Estimates, from a fitted model

# ML-estimated band-gap energy [electronvolts]
LiLa0.85Er0.15SiS4 | 3.64
Na₀.₁GeH₁₆C₃.₉I₄N₂O₂ | 3.05
InGaTe3 | 1.06
lutetium erbium vanadium oxide Lu₀.₅₁Er₀.₄₉VO₄ | 3.65
cesium tetrabromogallate | 4.68
As₂Te₂O₉ | 3.93
Ca0.93La0.07SnO3 | 4.68
Na6Ho2W3Se4O20 | 3.89
PtN₁.₇O₀.₃ | 1.60
SnRb₂Cl₄F₂ | 4.72
Ga₀.₁TePb₀.₉ | 0.38
ZrK₂Cl₄Br₂ | 3.69
rubidium thallium selenide Rb₁.₆Tl₀.₄Se | 1.99
MgCl₁.₉F₀.₁ | 7.60
rubidium thulium cadmium sulfide RbTmCdS₃ | 3.23
Cr₃S₃.₃Se₀.₇ | 1.18